Approximate values from a learned model for real and hypothetical materials (not simulated directly).

Calculations on SmMnCl6 (space group P21/m) with ML-r²SCAN+U+rVV10 (remark: 4f moments left out) yield a lead of parallel spins over the best other order of -4 meV per magnetic atom.
Calculations on triclinic CsNd₂CuS₄ (space group P1, triclinic) with ML-hybrid DFT (HSE06) yield a reflectance below the gap of 0.162.
With ML-DFT (r2SCAN), we obtain for triclinic HgGaInS₄ (space group P1̄, triclinic) a r2SCAN gap without the coupling of 1.75 eV.
With ML-r²SCAN+rVV10, we obtain for monoclinic Sc₃FeSn₃ (space group C2/m, monoclinic) a permittivity at 633 nm (ε1) of 4.2.
With ML-DFT (r2SCAN), we obtain for orthorhombic Sc₂CrTeO₈ (space group Cmmm, orthorhombic) a vibrational free energy (200 K) of 66.9 meV/atom.
With ML-DFT (r2SCAN), we obtain for tetragonal Y₃Ga₅Co₁₂Rh (space group P4, tetragonal) an interband ε2 (1.5 eV) of 27.9.
With ML-r²SCAN+rVV10 shifted to the HSE06 gap, we obtain for monoclinic Bi₂TeSCl₂ (space group Pm, monoclinic) a predicted onset above band gap of 0.353 eV.
With ML-DFT (r2SCAN), we obtain for Fr8HfS6O24 (space group P3) a cohesive energy with spin-orbit coupling of 4.57 eV/atom.
With ML-DFT (r2SCAN), we obtain for rhombohedral Zr₃Ni₈Pt (space group R3m, rhombohedral) a permittivity at 633 nm (ε1) of -7.6.
Calculations on tetragonal Y₂Ni₃PdGa₄ (space group P4̄m2, tetragonal) with ML-DFT (r2SCAN) yield a lowest plasma frequency of 3.34 eV.
Calculations on tetragonal La₂Ni₄ScGe₃ (space group P4̄m2, tetragonal) with ML-DFT (r2SCAN) yield a resistivity times mean free path along worst axis of 33.6 ×10⁻¹⁶ Ω m².
Calculations on Sr4Tc3O10 (space group I4/mmm) with ML-DFT (r2SCAN) yield an electron density of states mass of 3.0 m_e.